Surrogate-model predictions

| Compound | Case | Method | Remark | Transition level above valence band (-1/-3) [eV] |
|---|---|---|---|---|
| polar orthorhombic HfO2 | Ti on Hf's site next to interstitial Na | surrogate HSE06 | shallow levels aren't counted | 6.05 |